MgPb₄SeS₄ in No. 87 by ML-r2SCAN+rVV10 and r2SCAN => Fröhlich α (electrons) 0.94
AuAsS₄ in No. 2 by ML-r2SCAN+rVV10 and r2SCAN => mean longitudinal optical phonon energy 39.1 meV
HfZr3Sn2O12 in Fdd2 by ML-r2SCAN => total infrared absorption intensity 20383 km/mol
RhNiW₆ in No. 187 by ML-r2SCAN => C11 527 GPa
CaFe12O19 in P63/mmc by ML-r2SCAN+U => energy advantage of parallel spin alignment over the best alternative arrangement -240 meV per magnetic atom
Pm-3m TiIr3(100) on P63mc AlN(10-10) by ML-r2SCAN+rVV10 => d_min (film–substrate) 2.04 Å
YMg2Al in P4/mmm by ML-r2SCAN => absorption cross section per unit volume of a small sphere in water from 700 to 1350 nm 6.65 μm²/μm³
BaSrTh2O6 in I-42m, (001) surface, from the bulk band edges by ML-HSE06 => electron affinity -0.36 eV